Estimated by a model fitted to DFT

estimated r2SCAN+rVV10 predicts that P-62m Pd2Si(0001) on P63/mmc Nb2AlC(0001) has a work of separation of 4.68 J m-2.
estimated r2SCAN+rVV10 gives cubic YPt2(100) deposited on monoclinic NbTe2(20-1) a work of separation of 1.58 J m-2.
estimated r2SCAN+rVV10 gives Pm-3m KNiF3(100) on C2/c BiVO4(010) a work of separation of 0.66 J m-2.
estimated r2SCAN+rVV10 predicts that Pnnm RuAs2(010) on 6H SiC(0001)A has a work of separation of 3.02 J m-2.
estimated r2SCAN+rVV10 gives orthorhombic La3TaO7(110) deposited on cubic AlAs(111)B a work of separation of 2.17 J m-2.
estimated r2SCAN+rVV10 predicts that cubic TiC(100) deposited on tetragonal IrO2(110) has a work of separation of 3.21 J m-2.
estimated r2SCAN+rVV10 predicts that cubic Yb(111) deposited on hexagonal Ru7B3(0001) has a work of separation of 3.78 J m-2.
estimated r2SCAN+rVV10 predicts that Fd-3m C(111) on Fm-3m PbTe(100) has a work of separation of 2 J m-2.